Properties predicted by machine learning for known or invented materials:

Calculations on intermetallic Al4RuRh (#123) with ML-DFT (r2SCAN) yield an imaginary part of the dielectric constant at a wavelength of 633 nm of 12.7.

Calculations on intermetallic TaTi15W2 (#166) with ML-DFT (r2SCAN) yield an imaginary part of the dielectric constant at a wavelength of 633 nm of 24.5.

Calculations on Y4CTe2S (P2/m) with ML-DFT (r2SCAN) yield an imaginary part of the dielectric constant at a wavelength of 633 nm of 7.2.

With ML-r2SCAN+rVV10, we obtain for intermetallic IrCdBi (#160) an imaginary part of the dielectric constant at a wavelength of 633 nm of 17.1.

Calculations on Sr2Pt2Al (C2/c) with ML-DFT (r2SCAN) yield an imaginary part of the dielectric constant at a wavelength of 633 nm of 14.5.

With ML-DFT (r2SCAN), we obtain for Pd2Ir3Sb2 (C2/m) an imaginary part of the dielectric constant at a wavelength of 633 nm of 22.5.

With ML-DFT (r2SCAN), we obtain for Ba3Au3In8 (Immm) an imaginary part of the dielectric constant at a wavelength of 633 nm of 23.3.

With ML-DFT (r2SCAN), we obtain for intermetallic CaCoZn11 (#12) an imaginary part of the dielectric constant at a wavelength of 633 nm of 27.4.

With ML-DFT (r2SCAN), we obtain for Ca3Cu6Sn5 (Immm) an imaginary part of the dielectric constant at a wavelength of 633 nm of 17.4.

Calculations on the calcium nickel indium germanide Ca3NiIn3Ge2 (#189) with ML-DFT (r2SCAN) yield an imaginary part of the dielectric constant at a wavelength of 633 nm of 25.8.

With ML-DFT (r2SCAN), we obtain for Zn2HfPd (Fm-3m) an imaginary part of the dielectric constant at a wavelength of 633 nm of 16.2.

With ML-DFT (r2SCAN), we obtain for the strontium palladium silver fluoride SrPd4AgF2 (#166) an imaginary part of the dielectric constant at a wavelength of 633 nm of 12.4.